Estimates from a network trained on simulations for possibly hypothetical materials:

an ML model of a learned potential predicts that amorphous Si58Al42 oxynitride with 27% N has a density ρ of 2.70 g/cm^3.
ML-r²SCAN+rVV10 gives a-Al$_{41}$Ga$_{31}$Se$_{28}$ (remark: a learned potential made the glass) a formation energy E$_{f}$ of -0.37 eV per atom.
ML-r²SCAN with HSE06 band edges predicts that a fluorine-on-oxygen substitution in orthorhombic Zr$_{2}$WO$_{4}$(PO$_{4}$)$_{2}$ (remark: further charges may be stable) has a (+1/0) donor level above the valence band of 3.94 eV.
ML-r²SCAN+rVV10 gives rhombohedral ordered K$_{0.5}$Na$_{0.5}$SnCl$_{3}$ (R3, #146) a static ε$_{r}$ of 9.9.
ML-r²SCAN+rVV10 gives the (001) surface of Cs4MgBeSn2Te8 (P-1) a surface energy σ of 0.21 J/m².
ML-r2SCAN meta-GGA gives a (001)-oriented surface of triclinic AuTi$_{2}$O$_{5}$ (P$\bar{1}$, #2) a surface energy σ of 0.50 J/m².
ML-r²SCAN with HSE06 band edges gives a sulfur-on-selenium substitution in cubic MgBe$_{7}$Se$_{8}$ (F$\bar{4}$3m, #216) (in the growth that favours it most) (remark: further charges may be stable) a defect formation energy with E$_{F}$ halfway between the VBM and CBM of 0.06 eV.
ML-r2SCAN meta-GGA gives monoclinic K$_{5}$AgO$_{4}$ (C2/m, #12) an estimated E$_{gap}$ of 1.50 eV.
ML-r2SCAN meta-GGA predicts that SrCu(AsO4)(OH) (P212121) has a hole effective mass of 6.5 mₑ.
ML-HSE06 + spin-orbit coupling gives a Cd$_{0.375}$Mg$_{0.625}$S$_{0.0625}$Te$_{0.9375}$/Mg$_{0.3125}$Cd$_{0.6875}$Te heterostructure, pseudomorphic on CdTe(001) (remark: this method failed a lab check) a conduction band offset (Cd$_{0.6875}$Mg$_{0.3125}$Te relative to Cd$_{0.375}$Mg$_{0.625}$S$_{0.0625}$Te$_{0.9375}$) of -0.21 eV.
ML-r²SCAN+rVV10 with HSE06 band edges predicts that 1L-MoSi$_{2}$N$_{4}$ contacted by TiC(100) (remark: this method failed a lab check) has a Φ$_{Bn}$ of 0.77 eV.
ML-r²SCAN with HSE06 band edges predicts that a gallium-on-calcium substitution in cubic Ca$_{2}$NF (Fd$\bar{3}$m, #227) (in the growth that favours it most) (remark: further charges may be stable) has a defect formation energy with E$_{F}$ halfway between the VBM and CBM of 1.14 eV.
ML-r2SCAN meta-GGA gives rhombohedral Ho$_{2}$O$_{3}$ (R$\bar{3}$m, #166) an α$_{V}$/3 at 300 K of 9.6 ×10⁻⁶ K⁻¹.
ML-r2SCAN meta-GGA predicts that a-Ga$_{28}$S$_{35}$Te$_{37}$ (remark: a learned potential made the glass) has an ε$_{s}$ of 17.9.
ML-r2SCAN meta-GGA predicts that tetragonal Mg$_{2}$AuSn (P4/mmm, #123) has a Drude plasma energy ħΩ_p of 8.77 eV.
ML-r2SCAN meta-GGA gives tetragonal Al$_{5}$Nb$_{3}$O$_{12}$ (I4/mmm, #139) an E$_{form}$ of -2.99 eV per atom.
ML-HSE06 + spin-orbit coupling gives a ZnS/Hg$_{0.25}$Zn$_{0.625}$Mg$_{0.125}$S$_{0.5}$Se$_{0.5}$ heterostructure, pseudomorphic on GaAs(001) (remark: this method failed a lab check) a valence band offset (ZnS relative to Hg$_{0.25}$Zn$_{0.625}$Mg$_{0.125}$S$_{0.5}$Se$_{0.5}$) of -0.27 eV.
ML-PBEsol + spin-orbit coupling gives monoclinic Sr$_{2}$PdP (P2$_{1}$/m, #11) an intrinsic resistivity at 300 K of 83 uOhm cm.
ML-r2SCAN meta-GGA predicts that monoclinic Ca$_{2}$Mg$_{2}$Y (C2, #5) has a K$_{0}$ of 28.6 GPa.
ML-r²SCAN+U+rVV10 gives triclinic CoInF$_{6}$ (P$\bar{1}$, #2) (remark: without LO-TO splitting) a highest optical phonon frequency at Γ of 616 cm^-1.
ML-r²SCAN+rVV10 gives As2OS2 (I41md) an estimated E$_{gap}$ of 1.45 eV.
ML-r²SCAN+rVV10 with HSE06 band edges predicts that a carbon-on-phosphorus substitution in monoclinic Sr$_{2}$AlGeP (P2$_{1}$/m, #11) (remark: further charges may be stable) has a (+1/0) donor level above the valence band of 0.01 eV.
ML-DD-RSH-CAM predicts that a lithium interstitial defect in columbite-type ZnV$_{2}$O$_{6}$ (remark: further charges may be stable) has a (+1/0) donor level above the valence band of 2.66 eV.
ML-r²SCANh predicts that tetragonal Sr$_{2}$AlTaO$_{6}$ (I4/m, #87) has a static ε$_{r}$ of 22.1.
ML-r2SCAN meta-GGA gives Sr2MgIrO6 (I4/m) (temperature: 300) a mean κ$_{lat}$ at 300 K with no phonon–isotope scattering (r2SCAN phonon BTE) of 2.74 W/m-K.
ML-r2SCAN meta-GGA gives a (012)-oriented surface of orthorhombic TaPd$_{3}$ (Pmmn, #59) an electron work function of 4.71 eV.
ML-HSE06 hybrid DFT predicts that triclinic Ba$_{3}$NaLiTcN$_{5}$ (P$\bar{1}$, #2) has an estimated E$_{gap}$ of 2.11 eV.
ML-r2SCAN meta-GGA predicts that the Mg/BAs(110) metal-semiconductor junction has an interface energy per unit area of 0.08 J/m².
ML-r2SCAN meta-GGA predicts that AcZrNbO6 (C2/c) has a hole effective mass of 2.54 mₑ.
ML-r2SCAN meta-GGA predicts that amorphous SiO2/HfO2 with an oxide layer of 75% Ac and 25% Li (remark: a learned potential made the glass; this method failed a lab check; the HfO2 is largely crystalline) has a Vth change of -0.701 V.
ML-r²SCAN with HSE06 band edges predicts that an aluminum vacancy in tetragonal Al$_{2}$GeSe (I$\bar{4}$2d, #122) (remark: further charges may be stable) has a (+1/0) donor level above the valence band of 0.47 eV.
ML-r2SCAN meta-GGA gives orthorhombic PrIrIn$_{5}$ (Fmm2, #42) a G of 38.0 GPa.